Task: estimate the ML-r²SCAN+rVV10 result for Cs<sub>2</sub>NpI<sub>4</sub>Br<sub>2</sub> (Cc).
Answer: electron density of states mass 9.9 m_e

Task: estimate the ML-r²SCAN+rVV10 result for Ag<sub>4</sub>CuCl<sub>5</sub> (R3m).
Answer: electron density of states mass 0.35 m_e

Q: What does ML-r2SCAN meta-GGA give for Ca<sub>3</sub>(O<sub>3</sub>)(SeO<sub>3</sub>)<sub>3</sub> (P1)?
A: The electron density of states mass is 0.66 m_e.

Q: What does ML-r2SCAN meta-GGA give for Ba<sub>3</sub>RhRuIrO<sub>9</sub> (P6<sub>3</sub>mc)?
A: The electron density of states mass is 9.2 m_e.

Q: What does ML-r²SCAN+rVV10 give for GdAtI2 (C2/m)?
A: The electron density of states mass is 14.1 m_e.

Q: What does ML-r²SCAN+U give for In<sub>2</sub>OsCl<sub>5</sub> (Pnma)?
A: The electron density of states mass is 5.8 m_e.

Task: estimate the ML-r2SCAN meta-GGA result for CaGeP<sub>2</sub> (C2/c).
Answer: electron density of states mass 0.95 m_e

Q: What does ML-r²SCAN+rVV10 give for C<sub>4</sub>H<sub>10</sub>As<sub>4</sub>O<sub>6</sub> (P2<sub>1</sub>/c)?
A: The electron density of states mass is 3.4 m_e.

Q: What does ML-r2SCAN meta-GGA give for La<sub>2</sub>Cu<sub>2</sub>O<sub>5</sub> (Pbam)?
A: The electron density of states mass is 3.5 m_e.

Q: What does ML-r2SCAN meta-GGA give for K<sub>2</sub>CaSc<sub>2</sub>Cr<sub>2</sub>S<sub>4</sub>O<sub>4</sub> (Cmcm)?
A: The electron density of states mass is 3.3 m_e.

Task: estimate the ML-r2SCAN meta-GGA result for LiPSeS (Pm).
Answer: electron density of states mass 0.71 m_e

Q: What does ML-r²SCAN+rVV10 give for Se<sub>14</sub>H<sub>16</sub>Sb<sub>2</sub>Ga<sub>4</sub> (C2/c)?
A: The electron density of states mass is 2.45 m_e.

Q: What does ML-r²SCAN+rVV10 give for Sc<sub>3</sub>TeBr<sub>7</sub> (P3m1)?
A: The electron density of states mass is 4.8 m_e.

Task: estimate the ML-r2SCAN meta-GGA result for KRbNa<sub>4</sub>LiFeH<sub>8</sub> (P-1).
Answer: electron density of states mass 1.56 m_e

Task: estimate the ML-r2SCAN meta-GGA result for NaRaIrH<sub>6</sub> (F-43m).
Answer: electron density of states mass 1.24 m_e

Q: What does ML-r2SCAN meta-GGA give for CsLi10Cu3Cl6F8 (Cmmm)?
A: The electron density of states mass is 0.62 m_e.

Q: What does ML-r²SCAN+rVV10 give for Cs<sub>2</sub>CdCl<sub>2</sub>F<sub>2</sub> (Cmmm)?
A: The electron density of states mass is 0.52 m_e.

Q: What does ML-r²SCAN+rVV10 give for C4H4CoY2O6V2 (C2/c)?
A: The electron density of states mass is 7.1 m_e.

Task: estimate the ML-r²SCAN+U result for NaCoInF<sub>6</sub> (P2<sub>1</sub>).
Answer: electron density of states mass 0.55 m_e

Q: What does ML-r²SCAN+rVV10 give for CsCd<sub>2</sub>AsTe (P4/mmm)?
A: The electron density of states mass is 0.151 m_e.

Q: What does ML-r²SCAN+U give for CsBi(TiO3)2 (R-3)?
A: The electron density of states mass is 6.6 m_e.

Task: estimate the ML-r2SCAN meta-GGA result for scheelite-type LiBiF<sub>4</sub>.
Answer: electron density of states mass 3.8 m_e

Task: estimate the ML-r²SCAN+U result for NaFeAs2O7 (P-1).
Answer: electron density of states mass 16.5 m_e

Task: estimate the ML-r²SCAN+U result for LaUO<sub>2</sub>I<sub>2</sub> (P2/m).
Answer: electron density of states mass 2.31 m_e